A fitted model's guesses for materials that may not exist:

Br$_\text{S}$ in rhombohedral tungsten(IV) sulfide (WS$_2$) [R3m] was studied in ML-r2SCAN+rVV10 with HSE06 band edges (remark: further charges may be stable), where its transition level above valence band (+1/0) equals 1.2 eV.
Eu$_\text{Sr}$ in hexagonal Sr$_4$Ta$_2$O$_9$ [P6$_3$/m] was studied in ML-r2SCAN with HSE06 band edges (remark: further charges may be stable), where its transition level above valence band (+1/0) equals 3.4 eV.
amorphous Fe80Ti16Te4 oxide was studied in ML-r2SCAN+rVV10 (remark: a learned potential made the glass), where its density equals 4.9 g/cm³.
a film of barium ditelluride (101) on CaZn$_2$As$_2$(10$\bar{1}$1) was studied in ML-r2SCAN+rVV10 with HSE06 band edges, where its valence offset (film less substrate) equals -0.5 eV.